# Estimates from a network trained on simulations for materials that may not exist (not simulated directly)

NaIn5Se4S4 (P-42m) was studied in ML-r2SCAN+rVV10 and r2SCAN, where its average ħω_LO equals 25.0 meV.
PbScF7 (P-1) was studied in ML-r2SCAN+rVV10 and r2SCAN, where its average ħω_LO equals 48.2 meV.
Within ML-r2SCAN meta-GGA, Cu2CdO2(SeO4) (P-1) is found to have an average ħω_LO of 41.1 meV.
Within ML-r2SCAN+rVV10 and r2SCAN, CaZrTa4Ni8O21 (Pnma) is found to have an average ħω_LO of 68.3 meV.
Within ML-r2SCAN+rVV10 and r2SCAN, CsYSeS (P63mc) is found to have an average ħω_LO of 30.0 meV.
Within ML-r2SCAN+rVV10 and r2SCAN, Ca2SnPb2Se5 (No. 2) is found to have an average ħω_LO of 18.9 meV.
TlAcTeO6 (No. 163) was studied in ML-r2SCAN meta-GGA, where its average ħω_LO equals 48.7 meV.
Li4CuOsO6 (No. 5) was studied in ML-r2SCAN meta-GGA, where its average ħω_LO equals 63.5 meV.
TaNbRh2Sn2 (No. 6) was studied in ML-r2SCAN meta-GGA, where its average ħω_LO equals 31.2 meV.
Within ML-r2SCAN meta-GGA, Na2PbTeO6 (No. 14) is found to have an average ħω_LO of 54.7 meV.
Within ML-r2SCAN meta-GGA, BaNa2ZrGa2O7 (No. 62) is found to have an average ħω_LO of 53.9 meV.
Within ML-r2SCAN+rVV10 and r2SCAN, NaIn2I3 (No. 71) is found to have an average ħω_LO of 13.0 meV.